Compound; Symmetry; Functional; Static dielectric constant
SrMg5As2O2N6; P4bm; ML-DFT (r2SCAN); 12.9
Tl2FeF5; P4/mmm; ML-r2SCAN+U and HSE06; 18.7
FeSn2(CN)6; P-3; ML-r2SCAN and r2SCAN+rVV10; 8.2
ZnCu2Re2O10; R32; ML-r2SCAN+U and HSE06; 6.7
Lu5Sc2Bi3S15; Pnma; ML-DFT (r2SCAN); 25.5
Ca2PtO4; Imma; ML-r2SCANh; 9.5
Ca2MgUS6; P21/c; ML-DFT (r2SCAN); 17.9
Gd2TeS2; P-3m1; ML-r2SCAN and r2SCAN+rVV10; 15.8
LiCu3Ga4S8; Pma2; ML-hybrid DFT (HSE06); 8.5
C24H14; P21/c; ML-DFT (r2SCAN); 4.05
Sr2TaN3; Cmc21; ML-DFT (r2SCAN); 10.9
Ba2InF7; C2/c; ML-DFT (r2SCAN); 10.1
KN3Na; P1; ML-hybrid DFT (HSE06); 7.0
TiWFe4Al2; I41/amd; ML-DFT (r2SCAN); 50.7
Hg2Zn2OF6; Fd-3m; ML-DFT (r2SCAN); 11.1
BaBi6O4(PO4)4; P-43m; ML-DFT (r2SCAN); 33.1
Tl2Se3O7; P-1; ML-DFT (r2SCAN); 15.1
FeNbO4; P2/c; ML-r2SCAN+U and HSE06; 29.9
Cu4SiTe4; I-42m; ML-r2SCAN and r2SCAN+rVV10; 13.4
BeWON2; P1; ML-DFT (r2SCAN); 26.1
Ca3(BO3)P; P63/mmc; ML-DFT (r2SCAN); 12.4
Cd2Sn2SbP3; P2221; ML-DFT (r2SCAN); 15.4
CaAl2As2O7; R-3c; ML-DFT (r2SCAN); 6.9
Cu2BeMoSe2S2; Fmm2; ML-DFT (r2SCAN); 10.8